formula & method & remark & electron barrier [eV] \\
\hline
tetragonal CuAl$_2$(110)/orthorhombic BaB$_2$Se$_6$(001) interface, fit 2 & ML-r2SCAN+rVV10 with HSE06 band edges & this method failed a lab check & 1.12 \\
orthorhombic PtSi(011)/monoclinic As$_2$Te$_3$(201) interface & ML-r2SCAN+rVV10 with HSE06 band edges & this method failed a lab check & 0.17 \\
hexagonal AuSn(0001)/hexagonal WSe$_2$(0001) interface & ML-r2SCAN+rVV10 with HSE06 band edges & this method failed a lab check & 0.58 \\
tetragonal CuAl$_2$(110)/β-TeO$_3$(01$\bar{1}$2) interface, fit 2 & ML-r2SCAN+rVV10 with HSE06 band edges & this method failed a lab check & -0.21 \\
fcc Ni(100)/cubic In$_2$O$_3$(110) interface & ML-r2SCAN+rVV10 with HSE06 band edges & this method failed a lab check & -0.22 \\
antifluorite Rh$_2$P(111)/4H SiC(10$\bar{1}$0) interface & ML-r2SCAN+rVV10 with HSE06 band edges & this method failed a lab check & 1.91 \\
monoclinic Ni$_5$Ge$_3$(100)/stannite Cu$_2$CdGeTe$_4$(001) interface & ML-r2SCAN+rVV10 with HSE06 band edges & this method failed a lab check & 0.19 \\
I4/mcm CuAl2(110) on Pbca ZnAs(100) & ML-r2SCAN+rVV10 with HSE06 band edges & this method failed a lab check & 0.82 \\
cubic LaPd$_3$(111)/chalcopyrite CuInTe$_2$(110) interface & ML-r2SCAN+rVV10 with HSE06 band edges & this method failed a lab check & 0.34 \\
tetragonal TaMoN(001)/post-perovskite CaPtO$_3$(001) interface & ML-r2SCAN+rVV10 with HSE06 band edges & this method failed a lab check & 1.42 \\
Im-3m Nb(110) on P63/mmc MoS2(0001) & ML-r2SCAN+rVV10 with HSE06 band edges & this method failed a lab check & 0.67 \\
tetragonal Ta$_2$Si(112)/orthorhombic SiS$_2$(010) interface & ML-r2SCAN+rVV10 with HSE06 band edges & this method failed a lab check & 1.71 \\